Machine-learning estimates, not calculations

Within ML-estimated r2SCAN+rVV10, niobium phosphide (001)/palladium diantimonide (100) is found to have a work of separation of 2.99 J/m².

TiTc (100)/tin selenide (100) (Pnma) was studied in ML-estimated r2SCAN+rVV10 (remark: this method failed a lab check: work of separation), where its work of separation equals 2.53 J/m².

platinum silicide (101)/zirconium disilicide (021) was studied in ML-estimated r2SCAN+rVV10, where its work of separation equals 2.87 J/m².

titanium carbide (100)/Mo<sub>3</sub>Al<sub>2</sub>C (100) was studied in ML-estimated r2SCAN+rVV10, where its work of separation equals 3.44 J/m².